Every entry in this file is a machine-learned estimate of what the listed functional would return, not a calculated or measured result. Some random noise has been added.

With ML-r²SCAN+rVV10, the work of separation after relaxation for Li(110) on wurtzite-type AlN(11-20) with F at an areal density of 12.2 nm^-2 trapped beneath the film (remark: this method failed its lab check) is 2.16 J m-2.
System: X2 oxyorthosilicate-type Y2SiO5(-111) covered first with Mg at a dose of 1.1e15 cm^-2 and then with W(110) (remark: not checked against measurements); functional: ML-r2SCAN; relaxed separation energy per unit area: about 1.05 J m-2.
What does ML-r2SCAN give for the impurity-modified work of separation of the Tl(0001)/Zr-terminated 211 MAX-type Zr2SnC(0001) junction incorporating 13.1 atoms of Al per square nanometre (remark: not checked against measurements)? 1.2 J m-2.
In this work, the work of separation (relaxed separated slabs minus the joined interface, per unit area, with the impurity on its preferred side) for the Sr(111)/Al-terminated 211 MAX-type V2AlC(0001) boundary decorated with 4.4e14 Cl atoms per square centimetre (remark: this method has passed no lab check, and failed one on pairs that react) at the ML-r²SCAN+rVV10 level is 1.5 J m-2.
The ML-r2SCAN result for the relaxed work of separation (impurity left on the energetically preferred surface) of TiN(001) deposited over 6.3 atoms/nm² of O on SiO2(001) (α-cristobalite type) (remark: not checked against measurements) is 1.6 J m-2.
We report the ML-r2SCAN relaxed work of separation (impurity left on the energetically preferred surface) for an interface holding 4.7 S atoms per square nanometre between Sb(0001) and wurtzite-type AlN(11-20) (remark: not checked against measurements) as about 0.0 J m-2.
Property: relaxed separation work (lower of the values for leaving the impurity on the film or on the substrate); system: Au(111) on ζ-Fe2N-type W2C(111) with F at a coverage of 1/2 ML between them (remark: this method has passed no lab check, and failed one on pairs that react); ML-r²SCAN+rVV10 value: 0.8 J m-2.
In ML-r²SCAN+rVV10, the relaxed separation energy per unit area associated with Al(111)/rutile-type MgF2(110) with C at a dose of 8.8e14 cm^-2 between film and substrate (remark: this method failed a lab check: a work of adhesion's change between two substrates) is 0.4 J m-2.
Within ML-r2SCAN, the work of separation (relaxed, with the impurity staying on whichever surface gives the lower energy) for Cu(111) deposited over an amount of N equivalent to 0.14 ML on Sc-terminated aluminium diboride-type ScB2(0001) (remark: not checked against measurements) comes to about 2.83 J m-2.
The relaxed film-substrate work of separation obtained with ML-r²SCAN+rVV10 for the AgMg(110)/CuAl2-type W2B(101) stack with S at an areal density of 8.2 nm^-2 between the layers (remark: this method has passed no lab check, and failed one on pairs that react) is 1.49 J m-2.
Density functional theory with ML-r2SCAN puts the work of separation for the interface between Pb(001) and Si-terminated A15-type Mo3Si(110) containing F at a dose of 4.5e14 cm^-2 (remark: not checked against measurements) at 0.6 J m-2.
Question: For Au(001) in contact with zircon-type HfSiO4(100) across an interface containing a sheet density of 8.9e14 O atoms per cm² (remark: this method failed a lab check: a work of adhesion's change between two substrates), what is the work of separation (relaxed separated slabs minus the joined interface, per unit area, with the impurity on its preferred side) in ML-r²SCAN+rVV10? Answer: 0.8 J m-2.
